## K₂CeSbSe₄ (space group P2₁, No. 4)
ML-r2SCAN+rVV10 shifted to the HSE06 gap results
direct absorption onset at α = 1 μm⁻¹: 2.42 eV